Machine-learning estimates, not calculations

Crystal  Functional  Remark  Result
ScSb(100) [Fm-3m]/Pd3Sn(111) [Pm-3m] stack  ML-predicted r2SCAN+rVV10  -  work of interfacial separation 1.8 J/m^2
CrB(021) [Cmcm]/Co(100) [Fm-3m] stack  ML-predicted r2SCAN+rVV10  -  work of interfacial separation 6.34 J/m^2
La(111) [Fm-3m]/ThSiO4(100) [I4_1/amd] stack  ML-predicted r2SCAN+rVV10  this method failed a lab check: work of separation  work of interfacial separation 1.47 J/m^2
P-3m1 Ta2C(0001) on Fm-3m ThO2(111)  ML-predicted r2SCAN+rVV10  this method failed a lab check: work of separation  work of interfacial separation 1.71 J/m^2
R-3m CuFeO2(01-12) on F-43m ScNiBi(100)  ML-predicted r2SCAN+rVV10  -  work of interfacial separation 1.49 J/m^2
Cmcm BaPd(010) on F-43m BN(110)  ML-predicted r2SCAN+rVV10  this method failed a lab check: work of separation  work of interfacial separation 0.96 J/m^2
Ni3Si(100) [Pm-3m]/Al2O3(01-12) [R-3c] stack  ML-predicted r2SCAN+rVV10  this method failed a lab check: work of separation  work of interfacial separation 1.94 J/m^2
AlB2(0001) [P6/mmm]/NiSi2(111) [Fm-3m] stack  ML-predicted r2SCAN+rVV10  -  work of interfacial separation 1.71 J/m^2
YIr2(111) [Fd-3m]/HoS(100) [Fm-3m] stack  ML-predicted r2SCAN+rVV10  -  work of interfacial separation 2.2 J/m^2
Al(111) [Fm-3m]/KSnAs(10-10) [P6_3mc] stack  ML-predicted r2SCAN+rVV10  this method failed a lab check: work of separation  work of interfacial separation 0.62 J/m^2
V(100) [Im-3m]/SnTe(110) [Fm-3m] stack  ML-predicted r2SCAN+rVV10  this method failed a lab check: work of separation  work of interfacial separation 2.33 J/m^2
MoP2(010) [Cmc2_1]/Ca2Ge(001) [Pnma] stack  ML-predicted r2SCAN+rVV10  this method failed a lab check: work of separation  work of interfacial separation 1.5 J/m^2
Hf2Ge(112) [I4/mcm]/TbHg(111) [Pm-3m] stack  ML-predicted r2SCAN+rVV10  -  work of interfacial separation 3.19 J/m^2
TaIr3(111) [Pm-3m]/Bi2Te2Se(0001) [R-3m] stack  ML-predicted r2SCAN+rVV10  this method failed a lab check: work of separation  work of interfacial separation 1.56 J/m^2
BaWO4(101) [I4_1/a]/ZrS2(0001) [P-3m1] stack  ML-predicted r2SCAN+rVV10  -  work of interfacial separation 0.26 J/m^2
P63/mmc Ti(0001) on Pnma Pd3B(001)  ML-predicted r2SCAN+rVV10  -  work of interfacial separation 4.5 J/m^2
ErMg(111) [Pm-3m]/SrPd5(11-21) [P6/mmm] stack  ML-predicted r2SCAN+rVV10  -  work of interfacial separation 3.62 J/m^2
MgB2(0001) [P6/mmm]/TiB2(0001) [P6/mmm] stack  ML-predicted r2SCAN+rVV10  -  work of interfacial separation 9.29 J/m^2
PtIn2(111) [Fm-3m]/ZrNi3(0001) [P6_3/mmc] stack  ML-predicted r2SCAN+rVV10  -  work of interfacial separation 2.55 J/m^2
Sr(10-10) [P6_3/mmc]/Fe(100) [Im-3m] stack  ML-predicted r2SCAN+rVV10  -  work of interfacial separation 1.76 J/m^2
Mo2N(101) with a CuZn(110) overlayer  ML-predicted r2SCAN+rVV10  this method has passed no lab check, and failed one on pairs that react  work of separation (WoS) 2.69 J/m^2
La(001) on TiSi2(010) (C54 structure)  ML-predicted r2SCAN+rVV10  this method has passed no lab check, and failed one on pairs that react  work of separation (WoS) 2.79 J/m^2
ZrAl3(001) [I4/mmm]/ZrS(001) [P4/nmm] stack  ML-predicted r2SCAN+rVV10  -  work of interfacial separation 1 J/m^2
HoTe(100) [Fm-3m]/V2C(110) [Pbcn] stack  ML-predicted r2SCAN+rVV10  -  work of interfacial separation 2.51 J/m^2